Estimated by a model fitted to DFT

According to ML-estimated HSE06, the As_Si substitutional defect paired with Pd at a site normally held by Si at nearest-neighbour distance in silicon (remark: shallow levels aren't counted) has a +1/0 thermodynamic level below the CBM of 0.59 eV.
At the ML-estimated HSE06 level, the F-on-O substitution directly beside substitutional Nb on the Hf site in baddeleyite-type HfO2 shows a fixed-charge binding energy for F_O(+1) + Nb_Hf(-1) → F_O–Nb_Hf(0) of 0.44 eV.